Neural-network predictions for materials that may not exist

ML-r²SCAN predicts that amorphous Si83Zr12W5 oxynitride with 77% N (remark: a learned potential made the glass) has a low-frequency dielectric constant of 10.1. ML-r²SCAN gives a-(GeO$_2$)$_{0.61}$(HfO$_2$)$_{0.39}$ (remark: a learned potential made the glass) a low-frequency dielectric constant of 10.5. ML-r²SCAN predicts that a-Si$_{43}$B$_{19}$C$_{11}$N$_{27}$ (at.%, 2.261 g/cc) (remark: a learned potential made the glass) has a low-frequency dielectric constant of 12.0. ML-r²SCAN gives a-(TeO$_2$)$_{0.61}$(Bi$_2$O$_3$)$_{0.299}$(TiO$_2$)$_{0.091}$ (remark: a learned potential made the glass) a low-frequency dielectric constant of 26.0. ML-r²SCAN gives a-(SiO$_2$)$_{0.43}$(HfO$_2$)$_{0.33}$(BaO)$_{0.24}$ (remark: a learned potential made the glass) a low-frequency dielectric constant of 10.4. ML-r²SCAN gives amorphous Zn48Ti25Co14Ge13 oxide (remark: a learned potential made the glass) a low-frequency dielectric constant of 15.7. ML-r²SCAN predicts that a-(Al$_2$O$_3$)$_{0.324}$(HfO$_2$)$_{0.592}$(Ta$_2$O$_5$)$_{0.085}$ (remark: a learned potential made the glass) has a low-frequency dielectric constant of 14.4. ML-r²SCAN predicts that a-(Ta$_2$O$_5$)$_{0.754}$(PbO)$_{0.246}$ (remark: a learned potential made the glass) has a low-frequency dielectric constant of 20.0. ML-r²SCAN gives amorphous Mo15Ge25Te38Se22 (remark: a learned potential made the glass) a low-frequency dielectric constant of 18.5. ML-r²SCAN gives amorphous Ta$_{79}$Sn$_{14}$Ga$_7$ alloy (at.%) (remark: a learned potential made the glass) a low-frequency dielectric constant of 19.3. ML-r²SCAN gives a-Si$_{0.53}$Ta$_{0.34}$Ca$_{0.13}$O$_{1.484}$N$_{0.371}$ (remark: a learned potential made the glass) a low-frequency dielectric constant of 10.0. ML-r²SCAN gives a-(Ta$_2$O$_5$)$_{0.523}$(HfO$_2$)$_{0.438}$(Y$_2$O$_3$)$_{0.039}$ (remark: a learned potential made the glass) a low-frequency dielectric constant of 18.3.